Estimated by a model fitted to DFT

ZrOS(110) (P213)/KBr(110) (Fm-3m) by ML-estimated r2SCAN+rVV10 -> work of separation 0.47 J/m²
NaErS2(10-14) (R-3m)/TeO2(100) (P41212) by ML-estimated r2SCAN+rVV10 -> work of separation 0.66 J/m²
MoP(0001) (P-6m2)/Bi2GeTe4(0001) (R-3m) by ML-estimated r2SCAN+rVV10 (remark: this method failed a lab check: work of separation) -> work of separation 2.74 J/m²
Ru(0001) (P63/mmc)/Mn5Ge3(10-10) (P63/mcm) by ML-estimated r2SCAN+rVV10 -> work of separation 3.87 J/m²
Ag2F(01-11) (P-3m1)/CaCrO4(110) (I41/amd) by ML-estimated r2SCAN+rVV10 (remark: this method failed a lab check: work of separation) -> work of separation 0.75 J/m²
Ta5N6(0001) (P63/mcm)/Ta2N(0001) (P-31m) by ML-estimated r2SCAN+rVV10 -> work of separation 3.35 J/m²
HgIn(01-12) (R-3m)/LiPb(11-20) (R-3m) by ML-estimated r2SCAN+rVV10 -> work of separation 0.93 J/m²
CaSe(100) (Fm-3m)/Sr3Sn2O7(100) (Cmcm) by ML-estimated r2SCAN+rVV10 -> work of separation 1.36 J/m²
KLuS2(0001) (R-3m)/Cu2CdSiSe4(010) (Pmn21) by ML-estimated r2SCAN+rVV10 -> work of separation 0.38 J/m²
Pt(111)/Nb-terminated Nb2AlC(0001) by ML-estimated r2SCAN+rVV10 (remark: this method has passed no lab check, and failed one on pairs that react) -> work of separation 6.05 J/m²
Pb(001) on TiB(210) (FeB structure) by ML-estimated r2SCAN+rVV10 (remark: this method has passed no lab check, and failed one on pairs that react) -> work of separation 1.84 J/m²
NbN(10-11) (P-6m2)/BaCu2Se2(001) (Pnma) by ML-estimated r2SCAN+rVV10 (remark: this method failed a lab check: work of separation) -> work of separation 2.76 J/m²